I4/mcm Mo5Si3(110) on Pm-3m KHgF3(110) was studied in ML-r²SCAN+rVV10 with HSE06 band edges (remark: this method failed a lab check), where its φBn equals 0.1 eV.